ML estimates for real and hypothetical materials

Within ML-r2SCAN meta-GGA, CaCrPtO6 (P-31c) is found to have a spacing of the two lowest conduction bands in the spin channel of the CBM of 0.01 eV. Within ML-r2SCAN meta-GGA, BaMg3Hg2 (C2/m) is found to have a resistivity–mean free path product (ρλ) of 20.3 ×10⁻¹⁶ Ω m². Within ML-r2SCAN meta-GGA, SrZrWO6 (P-31c) is found to have an electron polaron mass of 9.1 mₑ. CuGa2Se3Br (Cm) was studied in ML-r2SCAN+rVV10, where its energy separation between the two highest valence bands equals 0.222 eV. Within ML-r2SCAN meta-GGA, Mg4SPTe2 (P2/m) is found to have a smallest principal value of unscreened ħω_p of 1.71 eV. BaCa2Se3 (P3_2) was studied in ML-r2SCAN and r2SCAN+rVV10, where its birefringence Δn equals 0.016. B16H21GaClN (P-1) was studied in ML-r2SCAN+rVV10 shifted to the HSE06 gap, where its ideal PCE at 0.5 μm absorber thickness (direct transitions only) equals 0.0 %. AuIrPtAl (F-43m) was studied in ML-r2SCAN meta-GGA, where its unscreened free-carrier plasma energy ħω_p equals 5.85 eV. C34H20 (C2/m) was studied in ML-r2SCAN meta-GGA, where its electron Fröhlich parameter αe equals 0.84. NaMn3FeO6 (R-3c) was studied in ML-r2SCAN+U shifted to the HSE06 gap, where its energy at which direct absorption first reaches 10 per micrometre equals 2.17 eV. Within ML-r2SCAN meta-GGA, YAlV2O8 (I-4m2) is found to have an average phonon wavenumber of 414 cm^-1. TiPtVHf (P4/nmm) was studied in ML-r2SCAN meta-GGA, where its mass density equals 11.9 g/cm^3. Within ML-r2SCAN meta-GGA, Mg4ScZn2 (R-3m) is found to have an absorptive part of the interband relative permittivity at 0.75 eV of 44.7. Mn9GeSb2 (P4/mmm) was studied in ML-r2SCAN meta-GGA, where its absorptive part of the interband relative permittivity at 5 eV equals 9.0. Within ML-r2SCAN meta-GGA, LaCoPd4 (Pmma) is found to have a lowest bulk plasmon energy of 8.7 eV. MoVSiO5 (P-1) was studied in ML-r2SCAN+U, where its highest phonon frequency ω_max equals 1004 cm^-1.